Ni6SiAs in P4/mmm was studied in ML-r2SCAN, where its solar-weighted absorptance of an optically thick sample equals 35.9 %.
Within ML-r2SCAN, Nb2Pd2Si in Immm is found to have a solar-weighted absorptance of an optically thick sample of 40.5 %.
Within ML-r2SCAN, CuGa in P-6m2 is found to have a solar-weighted absorptance of an optically thick sample of 25.7 %.
LaCrSi2 in Cmcm was studied in ML-r2SCAN, where its solar-weighted absorptance of an optically thick sample equals 48.4 %.
Within ML-r2SCAN, ScCoGe2 in P4/nmm is found to have a solar-weighted absorptance of an optically thick sample of 42.1 %.
Nb5Ag2In in I4/mmm was studied in ML-r2SCAN, where its solar-weighted absorptance of an optically thick sample equals 37.5 %.
SrSc2Zn3Ag3Sn in Cmcm was studied in ML-r2SCAN, where its solar-weighted absorptance of an optically thick sample equals 39.2 %.
CeMg5Sc3Al3Ni12 in I-4m2 was studied in ML-r2SCAN, where its solar-weighted absorptance of an optically thick sample equals 38.8 %.
Ca5Ag2In in I4/mcm was studied in ML-r2SCAN, where its solar-weighted absorptance of an optically thick sample equals 31.0 %.
La2Cd9Cu3Ge4 in Fmmm was studied in ML-r2SCAN, where its solar-weighted absorptance of an optically thick sample equals 36.8 %.
Sr2Rh3CuZn4 in P-4m2 was studied in ML-r2SCAN, where its solar-weighted absorptance of an optically thick sample equals 38.6 %.
RhZr2Te6 in P-31m was studied in ML-r2SCAN, where its solar-weighted absorptance of an optically thick sample equals 57.3 %.
Within ML-r2SCAN, Sc24Al10Cu2Ag3 in R3 is found to have a solar-weighted absorptance of an optically thick sample of 42.5 %.
TiAlGa2 in F-43m was studied in ML-r2SCAN, where its solar-weighted absorptance of an optically thick sample equals 46.2 %.
Within ML-r2SCAN, Ti6VPt in Fm-3m is found to have a solar-weighted absorptance of an optically thick sample of 41.1 %.
TaV7Ni10Rh5 in Cm was studied in ML-r2SCAN, where its solar-weighted absorptance of an optically thick sample equals 34.3 %.
V6CO3 in Pmmm was studied in ML-r2SCAN, where its solar-weighted absorptance of an optically thick sample equals 40.1 %.
Zr7Sc2BAs3C3 in R-3m was studied in ML-r2SCAN, where its solar-weighted absorptance of an optically thick sample equals 52.2 %.
Y8IrRh2 in C2/m was studied in ML-r2SCAN, where its solar-weighted absorptance of an optically thick sample equals 46.7 %.
Sm3MnFe2Si4Sn2 in P4/mbm was studied in ML-r2SCAN, where its solar-weighted absorptance of an optically thick sample equals 47.0 %.
Within ML-r2SCAN, Ca9Cd2Pd4Pt7 in P1 is found to have a solar-weighted absorptance of an optically thick sample of 43.2 %.
Ba2Pd3ZnGa4 in P-4m2 was studied in ML-r2SCAN, where its solar-weighted absorptance of an optically thick sample equals 32.9 %.
BaAgAu in P-6m2 was studied in ML-r2SCAN, where its solar-weighted absorptance of an optically thick sample equals 46.6 %.
Within ML-r2SCAN, CaCuTi2 in Cmcm is found to have a solar-weighted absorptance of an optically thick sample of 42.9 %.
La8Al3Ge9 in C2/m was studied in ML-r2SCAN, where its solar-weighted absorptance of an optically thick sample equals 47.7 %.
LuMn4Ga8 in I4/mmm was studied in ML-r2SCAN, where its solar-weighted absorptance of an optically thick sample equals 40.8 %.
Mg3Ge9Pt4 in I41/acd was studied in ML-r2SCAN+rVV10, where its solar-weighted absorptance of an optically thick sample equals 42.5 %.
Mg4InU in C2/c was studied in ML-r2SCAN, where its solar-weighted absorptance of an optically thick sample equals 33.1 %.
W2OsRh3 in Pmn21 was studied in ML-r2SCAN, where its solar-weighted absorptance of an optically thick sample equals 36.2 %.
Al22Ga11Cu3Sn3 in C2/m was studied in ML-r2SCAN, where its solar-weighted absorptance of an optically thick sample equals 17.7 %.
Within ML-r2SCAN, CoAu2Ga2 in C2/m is found to have a solar-weighted absorptance of an optically thick sample of 39.1 %.
Ba2RhIr in R3m was studied in ML-r2SCAN+rVV10, where its solar-weighted absorptance of an optically thick sample equals 55.7 %.